Estimates, from a fitted model

# ML-estimated a-axis length [Å]; ML-estimated volume per atom [Å³ per atom]; ML-estimated modulus of rigidity [GPa]
Ba$_2$NCl [R-3m] = 4.14 27.5 20
NaZr$_2$V$_3$O$_{12}$ [R-3c] = 8.6 15.47 33
Hf$_{0.85}$Ta$_{0.15}$ [Im-3m] = 3.79 21.8 37
La$_3$Cu$_4$Sn$_{13}$ [Pm-3n] = 6.7 23.9 31
ZnFeSb [F-43m] = 4.98 17.24 40
KGe$_2$As$_2$ [R-3m] = 4.86 25.9 20
NdBiRu [F-43m] = 7.8 23.7 39
La$_{0.9}$Ba$_{1.1}$NiO$_4$ [I4/mmm] = 3.93 14.09 55
Ni6Ge1.7P1.3 [P-62m] = 6.18 11.55 60
Tb$_4$V$_6$O$_{21}$ [I2$_1$3] = 7.8 13.58 43
FeSnAsN [P4/nmm] = 3.69 16.18 47
BaSn$_2$Sb$_2$ [P4/nmm] = 4.92 33.3 22
Cu$_{1.04}$Al$_{0.96}$Se$_{1.9}$ [I-42d] = 5.59 21.5 29
PtH6C2Br2 [P4/mnc] = 8.7 13.48 6.5
HfBNi$_2$ [Fm-3m] = 7.0 11.73 80
SeMo$_2$ [Fd-3m] = 5.88 16.99 44
LaNi$_{10.02}$Si$_{2.98}$ [I4/mcm] = 8.9 12.52 76
BaFe$_2$As$_{1.78}$P$_{0.22}$ [I4/mmm] = 3.95 20.1 42
PdNiSi2 [P-3m1] = 3.69 13.39 69
AgRh [R-3m] = 2.89 15.26 58
Rb2NaPdCl6 [Fm-3m] = 9.9 26.9 9
NdZrNi$_4$ [Fd-3m] = 7.0 15.17 54
Tl$_2$TiGe$_3$Te$_9$ [P-3c1] = 9.7 31.3 13
Sr$_{1.9}$Ba$_{0.1}$RuO$_4$ [I4/mmm] = 3.90 13.71 67